{"formula": "CoOF", "sg": "Pmn21", "xc": "ML-r2SCAN+U and HSE06", "static relative permittivity": 11.6}
{"formula": "KCl(110) (Fm-3m)/CdP2(100) (Pna21) heterostructure", "xc": "ML-r2SCAN+rVV10 with HSE06 band edges", "valence band offset E_v(KCl) − E_v(CdP2) [eV]": -3.36}